At the ML-r2SCAN+rVV10 level, triclinic Mg5Be4Zn4Cd6Hg6Te25 (P-1) shows a Pugh's ductility index (B/G) of 2.53.
According to ML-r²SCAN, LaNbRh2 (I4/mmm) has a Pugh's ductility index (B/G) of 4.18.